These calculated values have been blurred a little, so none is exact

approximate HSE06 run on rock-salt MgO, first-neighbour pair formed by a vacancy on the Mg sublattice and N occupying one O site (remark: N_O–v_Mg can rearrange into a lower defect) finished: binding energy (positive if they attract) (N_O(+1) + v_Mg(-2) → N_O–v_Mg(-1)) = 1.39 eV
approximate HSE06 run on 4H-SiC, Be_Si substitutional defect immediately neighbouring a single O interstitial (remark: Be_Si–O_i can rearrange into a lower defect) finished: binding energy in the neutral charge state = 2.35 eV
approximate HSE06 run on CuAu-type InGaAs2, complex of Te in place of one As atom and a V_Ga vacancy, an ordered alloy finished: position of the -1/-2 level above the VBM = 0.55 eV
approximate HSE06 run on alpha-GaN, 1NN complex of B substituting for Ga with C on the Ga sublattice finished: complex binding energy with E_F at the valence band's top = 0.76 eV
approximate HSE06 run on wurtzite AlN (space group P63mc), nearest-neighbor pair of a vacancy on the nitrogen site and an yttrium atom occupying an aluminum site finished: pair binding energy for a Fermi level at the valence band's top = 0.68 eV
approximate HSE06 run on α-quartz SiO2, nearest-neighbor pair of an extra, interstitial K atom and a Zr_Si substitution (remark: the host may rearrange around Zr_Si–K_i(-1); Zr_Si–K_i(-1) may not be converged; the host may rearrange around K_i(-1)) finished: association energy for Zr_Si(0) + K_i(-1) → Zr_Si–K_i(-1) = 0.42 eV
approximate r2SCAN run on zinc-blende CdTe, vacancy-mediated Li_Cd (V_Cd partner), q = -3 (remark: The guest and the vacancy have formal charges of one sign, so they may repel, and be kept together only by the definition) finished: migration barrier (in all three dimensions) = 0.89 eV
approximate HSE06 run on monoclinic HfO2, F atom at an interstitial site (remark: F_i(+1) can rearrange into a lower defect; the host may rearrange around F_i(0); F_i can rearrange into a lower defect) finished: thermodynamic charge transition level (+1/0) from the valence band = 1.03 eV
approximate HSE06 run on diamond cubic Si, Bi_Si-Cl_i pair (remark: Bi_Si–Cl_i(+2) is lower with its parts further apart) finished: thermodynamic charge transition level (+2/0) from the valence band = 0.56 eV
approximate HSE06 run on θ-Al2O3, Sn_Al-V_Al pair in the -2 charge state (remark: The r2SCAN search in the smaller supercell gave a path whose top lies 0.3 eV above this path's highest saddle in that same cell) finished: migration barrier (along [0 1 0]) = 2.92 eV
approximate HSE06 run on Hf0.5Zr0.5O2 in hafnia's polar orthorhombic form, with Hf and Zr in alternate (001) planes, substitutional Sr on the Hf site adjacent to the V_O defect finished: binding energy of the -1 complex = 1.16 eV
approximate HSE06 run on zinc-blende GaP, one H atom in an interstitial position and Zn on the Ga sublattice side by side finished: binding energy (positive if they attract) (Zn_Ga(-1) + H_i(-1) → Zn_Ga–H_i(-2)) = -0.61 eV
approximate HSE06 run on rutile SnO2, complex of Ta in place of one Sn atom and Zn at a Sn site finished: ε(0/-1) referenced to the valence band edge = 0.93 eV
approximate HSE06 run on zinc-blende InP (space group F-43m), P on In's site next to Se on P's site (remark: at or just beyond a band edge in HSE06) finished: location of ε(+3/+2) above the valence band edge = -0.15 eV
approximate HSE06 run on wurtzite ZnO (space group P63mc), Ag on Zn's site next to S on O's site finished: neutral-state association energy = 0.79 eV
approximate HSE06 run on monoclinic ZrO2 (space group P21/c), Mg at a Zr site finished: 0/-2 level relative to the VBM = 1.66 eV
approximate HSE06 run on diamond (C), Mg_C-S_C pair finished: stabilization energy of the pair in Mg_C(-1) + S_C(+1) → Mg_C–S_C(0) = 5.47 eV
approximate HSE06 run on InGaZnO4 (space group P2/m), nearest-neighbor pair of a missing indium atom and nitrogen substituting for oxygen, an ordered alloy finished: transition level above valence band (+1/0) = 2.34 eV
approximate HSE06 run on β-Si3N4, C occupying one N site next to C on the N sublattice finished: thermodynamic 0/-2 level above the valence band = 3.5 eV
approximate r2SCAN run on bulk 2H-WS2, diffusing K interstitials carrying total charge +1 (remark: r2SCAN's barrier changed by -0.36 eV from the smaller supercell to the larger, so it may not be converged in the cell's size) finished: rate-limiting migration barrier (within the (0 0 1) plane) = 1.74 eV
approximate HSE06 run on diamond-cubic Ge (space group Fd-3m), In at a site normally held by Ge next to the Al_Ge substitutional defect finished: -1/-2 level, VBM-referenced = 0.57 eV
approximate r2SCAN run on In2O3, Ca on In moving with a neighbouring V_In carrying total charge -4, bixbyite (remark: The guest and the vacancy have formal charges of one sign, so they may repel, and be kept together only by the definition) finished: rate-limiting migration barrier (in all three dimensions) = 2.12 eV
approximate HSE06 run on 2H-WSe2, Nb substituting for W and a vacancy left by a missing Se atom on neighbouring sites finished: fixed-charge binding energy for Nb_W(-1) + v_Se(0) → Nb_W–v_Se(-1) = 0.23 eV
approximate HSE06 run on HfSiO4 (space group I41/amd), F on O's site next to interstitial H (remark: some electrons of F_O–H_i(-4) may be the host's own; the host may rearrange around F_O(-1)) finished: complex binding energy for total charge -4 = 0.42 eV
approximate HSE06 run on LiTaO3 (space group R3c), Cl migration by the interstitial mechanism, rhombohedral, charge +1 finished: migration barrier (in all three dimensions) = 1.26 eV
approximate r2SCAN run on LaAlO3, +1 state of the interstitial H atom, rhombohedral finished: rate-limiting migration barrier (in all three dimensions) = 0.24 eV
approximate r2SCAN run on SiGe, interstitial H in charge state -1, ordered zinc-blende finished: migration energy (in all three dimensions) = 0.72 eV
approximate HSE06 run on wurtzite BeO (space group P63mc), F on O's site next to a vacancy of Be finished: complex binding energy, F_O(+1) + v_Be(-1) → F_O–v_Be(0) = 2.14 eV
approximate HSE06 run on h-BN, oxygen at a nitrogen site beside carbon in place of one boron atom finished: binding energy of the +2 complex = -2.82 eV
approximate HSE06 run on rutile GeO2, vacancy of Ge next to a vacancy of O (remark: v_Ge–v_O(+2) can rearrange into a lower defect; the host may rearrange around v_Ge–v_O(+2); a lower state of v_Ge–v_O(+2) may be missing; the host may rearrange around v_Ge–v_O(+1); v_Ge–v_O can rearrange into a lower defect) finished: location of ε(+2/+1) above the valence band edge = 0.82 eV